According to ML-DFT (r2SCAN), Os$_{3}$MoTi$_{4}$ in P4/mmm has an interband ε$_{2}$ averaged over 800–2500 nm of 23.
At the ML-DFT (r2SCAN) level, Bi$_{5}$Ni$_{6}$Mg$_{2}$ in I4/mmm shows a reflectance at a wavelength of 650 nm of 55 %.
At the ML-DFT (r2SCAN) level, Ag2AuIrF6 in C2/m shows a highest longitudinal-optic (LO) polar mode frequency of 579 1/cm.
At the ML-r²SCAN+rVV10 level, SnHgS in P-3 shows a predicted band-gap energy (incl. SOC) of 0.1 eV.
At the ML-DFT (r2SCAN) level, Be$_{2}$ZrY$_{2}$SiO$_{9}$ in C2/c shows a total magnetic moment per atom of 0.00 μB/atom.
At the ML-DFT (r2SCAN) level, W$_{2}$FeVSc$_{2}$ in C2/m shows a Fermi-level DOS including spin-orbit effects of 0.8 per eV per atom.
According to ML-DFT (r2SCAN), CuPtSc$_{2}$ in Fm-3m has a reflectance at a wavelength of 450 nm of 24 %.
According to ML-r²SCAN shifted to the HSE06 gap, SnAgPm$_{3}$S$_{7}$ in P6$_{3}$ has a birefringence in the long-wavelength limit of 0.03.